Q: What does ML-DFT-r2SCAN give for Ta2Rh5Pt (space group Amm2)?
A: The volume-normalised absorption cross-section of a small spherical particle in water over 700–1350 nm is 3.63 μm²/μm³.

Q: What does ML-r²SCAN+rVV10 give for BiAlCa2 (space group P4/mmm)?
A: The volume-normalised absorption cross-section of a small spherical particle in water over 700–1350 nm is 6.22 μm²/μm³.